| Crystal | Space group | Case | Theory | Surface formation energy [J m⁻²] |
|---|---|---|---|---|
| BiPd2Sc | #139 | (104) facet | ML-GGA-PBEsol | 0.98 |
| Al2BeCo3 | #164 | (01-12) facet | ML-r2SCAN+rVV10 | 2.86 |
| ordered K0.8Rb1.2P3 | #69 | (111) facet | ML-r2SCAN+rVV10 | 0.27 |
| Nb4NdKO4 | #166 | (01-15) facet | ML-r²SCAN | 1.17 |
| Li2Ca3MgCd2Pt | Pnma | (210) surface | ML-r2SCAN+D4 | 0.71 |
| Al2Rh5Fe | #55 | (201) facet | ML-r²SCAN | 2.15 |
| chalcopyrite SnCdSb2 | - | (110) facet | ML-r²SCAN | 0.44 |
| NaRbCsPO4 | #198 | (100) facet | ML-r2SCAN+U | 0.41 |
| Nb2Ti5 | #15 | (010) facet | ML-r²SCAN | 2.05 |
| Pr2Al2Ga2CoPt | Cm | (010) surface | ML-r²SCAN | 1.37 |
| TiCs2Te3 | #63 | (311) facet | ML-r2SCAN+rVV10 | 0.28 |
| Te4S2O13 | #6 | (101) facet | ML-r²SCAN | 0.36 |